Neural-network predictions (not calculations)

## Hf5Ge3B in P6_3/mcm, #193
ML-DFT (r2SCAN) results
bulk modulus B: 148 GPa

## Mn3CoB8 in Pm
ML-DFT (r2SCAN) results
bulk modulus B: 268 GPa

## Ba3(SbO4)2 in R-3m, #166, K replacing Ba (KBa), in the growth that favours it most
ML-r2SCAN with HSE06 band edges results
remark: further charges may be stable
energy of defect formation with the Fermi level at the gap centre: 0.19 eV

## film of a-Al0.8Nd0.2O1.5 on GaN
ML-r2SCAN with hybrid band edges results
remark: a learned potential made the glass; this method failed a lab check; 4f levels left out
electron injection barrier: 2.33 eV

## La2Ti4SiHg2Bi2O18 in P-1, #2
ML-r2SCANh results
total (electronic + ionic) dielectric constant: 44.7

## SrZrO3/Ba0.5Pb0.5Zr0.75Hf0.25O3 heterostructure on SrSnO3(001)
an ML model of a dielectric-dependent hybrid + SOC results
remark: this method failed a lab check
CBM of Ba0.5Pb0.5Zr0.75Hf0.25O3 relative to SrZrO3: -0.86 eV

## RbAl4Cu11Sn4 in Amm2, #38
ML-r2SCAN+rVV10 results
formation energy per atom: -0.10 eV atom⁻¹

## a-Sr17.3Ta13Si9O46.8N14
ML-DFT (r2SCAN) results
remark: a learned potential made the glass
per-atom formation energy: -2.67 eV atom⁻¹

## GeSb2Te4(0001)/MgB4(001) interface
ML-r2SCAN+rVV10 with HSE06 band edges results
VBM of GeSb2Te4 relative to MgB4: -0.35 eV

## palladium in Fm-3m, #225, isolated S impurity
ML-DFT (r2SCAN) results
solution energy referenced to the solute's elemental chemical potential: 0.29 eV

## amorphous Si47P34Ti19 oxide
ML-r2SCAN+rVV10 results
remark: a learned potential made the glass
ρ: 2.55 g/cc

## β-In0.5Ga1.5O3/β-In0.25Ga1.75O3 heterostructure on β-Al0.25Ga1.75O3(−201)
an ML model of a dielectric-dependent hybrid + SOC results
remark: this method failed a lab check
VBM of β-In0.5Ga1.5O3 relative to β-In0.25Ga1.75O3: 0.19 eV

## largely disordered La3Ta on amorphous ZrO2
ML-DFT (r2SCAN) results
remark: a learned potential made the glass
W_sep (unrelaxed): 4.30 J m⁻²

## BaCoN3 in Cmcm, (130) surface
ML-r2SCAN+rVV10 results
surface formation energy: 0.62 J m⁻²

## VTe2/ML PtSe2
ML-r2SCAN+rVV10 with HSE06 band edges results
remark: this method failed a lab check
Schottky barrier height for electrons: 0.81 eV

## Hg2Cd2ZnTe5 in C2, (42-1) surface
ML-r2SCAN+rVV10 results
surface formation energy: 0.34 J m⁻²

## amorphous boron silicon strontium oxide (B0.47Si0.28Sr0.25O1.515)
ML-DFT (r2SCAN) results
remark: a learned potential made the glass
static relative permittivity: 6.50

## Cu3VSe4(100)/BaSnO3(100) interface, coincidence cell 2
ML-r2SCAN+rVV10 with HSE06 band edges results
VBM of Cu3VSe4 relative to BaSnO3: 1.09 eV

## Mg32Al7GaRh24 in P-62m, #189
ML-DFT (r2SCAN) results
shear modulus G: 48.9 GPa

## two-layer AgSbO2
ML-r2SCAN+rVV10 results
remark: this method failed a lab check
work of adhesion (Wad): 0.411 J m⁻²

## lithium tetraselenophosphate in Pmn2_1, #31, (1 1 0) surface
ML-DFT (r2SCAN) results
VBM depth below vacuum: 5.74 eV

## Sr2Mg2P2O in I4/mmm, #139, (1 0 1) surface, from the bulk band edges
ML-DFT (r2SCAN) results
VBM depth below vacuum: 3.29 eV

## Cu2InAlO4 in C2/c, #15, In-on-Cu antisite (InCu), in the growth that favours it most
ML-r2SCAN with HSE06 band edges results
remark: further charges may be stable
energy of defect formation with the Fermi level at the gap centre: 2.74 eV

## YPtAuSb2 in P2_1/m, #11
ML-hybrid DFT (HSE06) results
predicted E_gap: 0.00 eV